Machine-learning estimates, not calculations

| Crystal | Method | Separation work [J/m²] |
|---|---|---|
| Fd-3m LuRh2(111) on Fd-3m PrMg2(111) | ML-predicted r2SCAN+rVV10 | 3.5 |